Estimated by a model fitted to DFT

With surrogate HSE06 hybrid DFT, we obtain for Be substituting for Al next to F substituting for O in α-alumina a binding energy (positive if they attract) (Be_Al(-1) + F_O(-1) → Be_Al–F_O(-2)) of 0.14 eV. With ML-predicted HSE06 hybrid DFT, we obtain for the As self-interstitial next to a Li interstitial defect in zinc blende gallium arsenide a binding energy (positive if they attract) (between neutral defects) of 1.22 eV. Calculations on a missing Zr atom next to a Fe interstitial defect in monoclinic zirconia with ML-estimated HSE06 hybrid DFT yield a binding energy (positive if they attract) (between neutral defects) of 6.13 eV. With surrogate HSE06 hybrid DFT, we obtain for a Pd substitutional next to the Si self-interstitial in diamond cubic silicon a binding energy (positive if they attract) (Pd_Si(-1) + Si_i(0) → Pd_Si–Si_i(-1)) of 2.36 eV. With ML-predicted HSE06 hybrid DFT, we obtain for C substituting for Se next to a Mn interstitial defect in 2H-tungsten diselenide (P6₃/mmc) a binding energy (positive if they attract) (Fermi level at the valence band's top) of 1.63 eV. Calculations on Mg substituting for Ga next to Sc substituting for Ga in beta-gallium oxide with estimated HSE06 hybrid DFT yield a binding energy (positive if they attract) (between neutral defects) of 0.06 eV. With estimated HSE06 hybrid DFT, we obtain for a N substitutional next to a Cl interstitial defect in diamond (carbon) a binding energy (positive if they attract) (Fermi level at the valence band's top) of -0.22 eV. With estimated HSE06 hybrid DFT, we obtain for Ta substituting for Ga next to the Ga self-interstitial in wurtzite gallium nitride a binding energy (positive if they attract) (Ta_Ga(0) + Ga_i(+1) + e⁻ → Ta_Ga–Ga_i(0)) of 1.55 eV. Calculations on Be substituting for Si next to a K interstitial defect in 4H-silicon carbide with ML-HSE06 hybrid DFT yield a binding energy (positive if they attract) (Be_Si(-2) + K_i(+1) → Be_Si–K_i(-1)) of 1.7 eV. With estimated HSE06 hybrid DFT, we obtain for W substituting for B next to a missing N atom in h-boron nitride a binding energy (positive if they attract) (W_B(0) + v_N(0) → W_B–v_N(0)) of 4.96 eV. With ML-estimated HSE06 hybrid DFT, we obtain for Ti substituting for Ga next to W substituting for In in IGZO (P2/m) (ordered alloy structure) a binding energy (positive if they attract) (Ti_Ga(+1) + W_In(+2) → Ti_Ga–W_In(+3)) of -0.48 eV. Calculations on a Si substitutional next to a vanadium interstitial defect in diamond-cubic germanium with ML-estimated HSE06 hybrid DFT yield a binding energy (positive if they attract) (Si_Ge(0) + vanadium_i(+2) → Si_Ge–vanadium_i(+2)) of 0.04 eV. Calculations on Mg substituting for Zn next to Si substituting for Te in zinc telluride (F-43m) with ML-estimated HSE06 hybrid DFT yield a binding energy (positive if they attract) (Fermi level at mid-gap) of 0.11 eV. With ML-estimated HSE06 hybrid DFT, we obtain for N substituting for O next to Sr substituting for Cu in cuprite cuprous oxide a binding energy (positive if they attract) (between neutral defects) of 2.14 eV. Calculations on Ca on In's site next to interstitial F in zinc-blende InP (F-43m) with estimated HSE06 hybrid DFT yield a binding energy (positive if they attract) (between neutral defects) of 1.19 eV. With surrogate HSE06 hybrid DFT, we obtain for Ag on Si's site next to Ge on Si's site in α-quartz SiO2 (P3221) a binding energy (positive if they attract) (Ag_Si(-3) + Ge_Si(0) → Ag_Si–Ge_Si(-3)) of 0.08 eV. Calculations on Ca substituting for In next to Si substituting for In in bixbyite indium oxide with ML-estimated HSE06 hybrid DFT yield a binding energy (positive if they attract) (Ca_In(0) + Si_In(+1) → Ca_In–Si_In(+1)) of 0.76 eV. Calculations on Hf substituting for Ga next to a missing Ga atom in zinc blende gallium antimonide (F-43m) with surrogate HSE06 hybrid DFT yield a binding energy (positive if they attract) (Hf_Ga(+1) + v_Ga(-1) → Hf_Ga–v_Ga(0)) of 0.47 eV. With ML-estimated HSE06 hybrid DFT, we obtain for Se on O's site next to Se on O's site in wurtzite BeO (P63mc) a binding energy (positive if they attract) (Fermi level at the conduction band's bottom) of 0.13 eV. Calculations on Ge substituting for Ti next to Si substituting for Ti in rutile titanium dioxide (P4₂/mnm) with ML-predicted HSE06 hybrid DFT yield a binding energy (positive if they attract) (Fermi level at the host's own trapped hole's level) of 0.03 eV. With ML-predicted HSE06 hybrid DFT, we obtain for Ta substituting for Zr next to a H interstitial defect in HZO (Pc) (ordered alloy structure) a binding energy (positive if they attract) (Ta_Zr(+1) + H_i(+1) → Ta_Zr–H_i(+2)) of -0.12 eV. With ML-estimated HSE06 hybrid DFT, we obtain for Na on Al's site next to P on N's site in wurtzite AlN (P63mc) a binding energy (positive if they attract) (between neutral defects) of 2.06 eV. Calculations on Sc substituting for Hf next to a Ni interstitial defect in monoclinic hafnium oxide (P2₁/c) with ML-predicted HSE06 hybrid DFT yield a binding energy (positive if they attract) (Sc_Hf(-1) + Ni_i(-1) → Sc_Hf–Ni_i(-2)) of 0.1 eV. Calculations on Zr on Ti's site next to interstitial Li in tetragonal SrTiO3 (I4/mcm) with ML-predicted HSE06 hybrid DFT yield a binding energy (positive if they attract) (Zr_Ti(0) + Li_i(+1) → Zr_Ti–Li_i(+1)) of -0.19 eV.